Estimated by a model fitted to DFT

{"compound": "CuAu(101)/Al2O3(01−12) (corundum structure)", "method": "ML-r2SCAN+rVV10", "remark": "this method failed a lab check: a work of adhesion's change between two substrates", "work of separation [J/m²]": 0.93}
{"compound": "orthorhombic FeB(001) on cubic K2Pt(110)", "method": "ML-r2SCAN+rVV10", "remark": "this method failed a lab check: work of separation", "work of separation [J/m²]": 1.45}
{"compound": "cubic Co2FeAl(110) on orthorhombic FeSe2(101)", "method": "ML-r2SCAN+rVV10", "remark": "this method failed a lab check: work of separation", "work of separation [J/m²]": 2.19}
{"compound": "tetragonal PdHg(101) on cubic LiGa(111)", "method": "ML-r2SCAN+rVV10", "work of separation [J/m²]": 1.41}
{"compound": "AgMg(110)/TiSi2(010) (C49 structure)", "method": "ML-r2SCAN+rVV10", "remark": "this method has passed no lab check, and failed one on pairs that react", "work of separation [J/m²]": 2.07}
{"compound": "tetragonal BaTiO3(110) on orthorhombic LaCrO3(001)", "method": "ML-r2SCAN+rVV10", "work of separation [J/m²]": 3.29}
{"compound": "trigonal Co2AlSi2(0001) on hexagonal Co(0001)", "method": "ML-r2SCAN+rVV10", "work of separation [J/m²]": 3.78}
{"compound": "P21/c Co2Al9(001) on P63/mmc Na3As(0001)", "method": "ML-r2SCAN+rVV10", "remark": "this method failed a lab check: work of separation", "work of separation [J/m²]": 1}
{"compound": "orthorhombic Ag2SeO4(001) on trigonal BaMg2P2(0001)", "method": "ML-r2SCAN+rVV10", "work of separation [J/m²]": 1.28}
{"compound": "Im-3m Fe(110) on Fm-3m TbAs(100)", "method": "ML-r2SCAN+rVV10", "work of separation [J/m²]": 2.32}
{"compound": "I4/mmm Gd2BiO2(001) on Pnnm CuSe2(101)", "method": "ML-r2SCAN+rVV10", "work of separation [J/m²]": 2.85}
{"compound": "monoclinic Ni5Ge3(100) on orthorhombic BaZnOS(110)", "method": "ML-r2SCAN+rVV10", "remark": "this method failed a lab check: work of separation", "work of separation [J/m²]": 1.83}
{"compound": "Ba(110)/MoSi2(101) (molybdenum disilicide structure)", "method": "ML-r2SCAN+rVV10", "remark": "this method has passed no lab check, and failed one on pairs that react", "work of separation [J/m²]": 2.05}
{"compound": "orthorhombic Cu3Al(100) on cubic ErMg(111)", "method": "ML-r2SCAN+rVV10", "work of separation [J/m²]": 2.72}
{"compound": "hexagonal Ti3Al(0001) on trigonal Tm2O2S(0001)", "method": "ML-r2SCAN+rVV10", "remark": "this method failed a lab check: work of separation", "work of separation [J/m²]": 2.41}
{"compound": "cubic Mo(100) on cubic NbRh3(110)", "method": "ML-r2SCAN+rVV10", "work of separation [J/m²]": 5.15}
{"compound": "orthorhombic FeAl3Si2(001) on tetragonal Sr2ZnN2(001)", "method": "ML-r2SCAN+rVV10", "remark": "this method failed a lab check: work of separation", "work of separation [J/m²]": 1.69}
{"compound": "Fm-3m Pb(111) on C2/m CoGe(001)", "method": "ML-r2SCAN+rVV10", "work of separation [J/m²]": 2.27}
{"compound": "cubic Mo3Al2C(100) on HfO2(100) [Pca2_1]", "method": "ML-r2SCAN+rVV10", "remark": "this method failed a lab check: work of separation", "work of separation [J/m²]": 2.29}
{"compound": "orthorhombic Mo2C(101) on tetragonal HfH2(101)", "method": "ML-r2SCAN+rVV10", "work of separation [J/m²]": 3.22}
{"compound": "tetragonal WSi2(110) on hexagonal Nb2GaC(0001)", "method": "ML-r2SCAN+rVV10", "work of separation [J/m²]": 5.03}
{"compound": "Fm-3m Rb2Te(110) on P-3m1 SrMg2N2(10-11)", "method": "ML-r2SCAN+rVV10", "work of separation [J/m²]": 0.33}
{"compound": "hexagonal Ta2AlC(0001) on tetragonal CaWO4(001)", "method": "ML-r2SCAN+rVV10", "remark": "this method failed a lab check: work of separation", "work of separation [J/m²]": 2.1}
{"compound": "cubic Co2MnSi(111) on cubic PdCu3(111)", "method": "ML-r2SCAN+rVV10", "work of separation [J/m²]": 3.3}
{"compound": "tetragonal Hf5Te4(110) on monoclinic BiVO4(010)", "method": "ML-r2SCAN+rVV10", "remark": "this method failed a lab check: work of separation", "work of separation [J/m²]": 1.35}